PdGe in contact with c-BN(110) by ML-r²SCAN => interface energy 3.90 J/m²
La in contact with Cd₂SeTe(001) by ML-r²SCAN => interface energy -3.85 J/m²
Zr₃Cu₄Si₂ in contact with 4H-SiC(0001) by ML-r²SCAN => interface energy 1.07 J/m²
Zr₅Ge₃ in contact with AlAs(001) by ML-r²SCAN => interface energy 0.49 J/m²
HfRh₃ in contact with Si(110) by ML-r²SCAN => interface energy -1.09 J/m²
Co₂Si in contact with Si(001), with segregated La by ML-r²SCAN => interface energy 0.36 J/m²
ErGa₃ in contact with Si(001) by ML-r²SCAN => interface energy 0.72 J/m²
PtTe in contact with AlGaAs₂(110) by ML-r²SCAN => interface energy 0.50 J/m²